Machine-learning estimates, not calculations

Q: What does surrogate HSE06 give for a complex of an oxygen interstitial defect and a hydrogen interstitial defect in wurtzite AlN (P63mc)?
A: The pair binding energy (neutral defects, energy cost of separating the pair) is 2.04 eV.

Q: What does ML-predicted HSE06 give for Ca on Hf's site next to interstitial N in monoclinic HfO2 (P21/c)?
A: The pair binding energy (Ca_Hf[-2] + N_i[-3] → (Ca_Hf–N_i)[-5], energy cost of separating the pair) is -0.92 eV.

Task: estimate the surrogate HSE06 result for a complex of magnesium on the silicon site and copper on the carbon site in 3C-SiC (remark: shallow levels aren't counted).
Answer: (-2/-1) charge transition level below the CBM 0.32 eV

Q: What does ML-predicted HSE06 give for a complex of a vacancy on the oxygen sublattice and a vacancy on the oxygen sublattice in monoclinic ZrO2 (remark: shallow levels aren't counted)?
A: The (-2/-1) charge transition level above the VBM is 5.05 eV.

Task: estimate the surrogate HSE06 result for a complex of a lithium interstitial defect and lanthanum on the aluminum site in alpha-Al2O3 (remark: shallow levels aren't counted).
Answer: (-1/+1) charge transition level above the VBM 7.39 eV

Q: What does estimated r²SCAN give for interstitial nitrogen (N_i) diffusion in zinc-blende GaP (3- charge state)?
A: The migration barrier is 1.58 eV.

Q: What does ML-estimated HSE06 give for a complex of a carbon interstitial defect and sulfur on the oxygen site in zircon-type HfSiO4?
A: The pair binding energy (S_O[0] + C_i[-1] → (S_O–C_i)[-1], energy cost of separating the pair) is 0.78 eV.

Task: estimate the ML-estimated HSE06 result for a complex of a vacancy on the zinc sublattice and sodium on the indium site in monoclinic InGaZnO4 (P2/m) (compositionally ordered alloy) (remark: shallow levels aren't counted).
Answer: (-4/-3) charge transition level above the VBM 2.08 eV